Machine-learning estimates, not calculations

Task: estimate the ML-predicted r²SCAN+rVV10 result for hexagonal YSi₂(101̄1) with a hexagonal TaB₂(0001) overlayer.
Answer: work of separation 3.94 J/m²

Q: What does ML-predicted r²SCAN+rVV10 give for tetragonal Tb₂O₂Te(103) with a cubic PbS(110) overlayer?
A: The work of separation is 0.59 J/m².

Q: What does ML-predicted r²SCAN+rVV10 give for P6/mmm VB2(10-12) on Pa-3 PdSb2(100)?
A: The work of separation is 2.28 J/m².

Q: What does ML-predicted r²SCAN+rVV10 give for cubic Sc₃InN(100) with a monoclinic TaAs₂(101̄) overlayer?
A: The work of separation is 2.51 J/m².

Q: What does ML-predicted r²SCAN+rVV10 give for cubic Mo(111) with a cubic YIr₂(100) overlayer?
A: The work of separation is 4.34 J/m².

Q: What does ML-predicted r²SCAN+rVV10 give for Pm-3m LaPb3(110) on Pbam Ti9Se2(100)?
A: The work of separation is 2.49 J/m².